Output of a DFT surrogate for real and hypothetical materials (not calculations)

| formula | space group | system | theory | remark | result |
|---|---|---|---|---|---|
| sodium copper sulfide (NaCu3S2) | Fd-3m | (100) facet | ML-r2SCAN+rVV10 | - | IP 4.32 eV |
| amorphous Si96Zr4 oxynitride with 24% N | - | - | ML-r2SCAN+rVV10 | a learned potential made the glass | tensile modulus 105 GPa |
| cadmium selenide (CdSe) | P6_3mc | Ag on the Cd site (Ag_Cd) | an ML model of the study of a defect (r2SCAN, against HSE06's band edges, with one trapped carrier's self-interaction removed) | further charges may be stable | formation energy of the defect with the Fermi level at mid-gap, under growth conditions that favour it 0.62 eV |
| Mg2ScCr3Te8 | R-3m | - | ML-DFT-HSE06 | - | ε∞ 9.3 |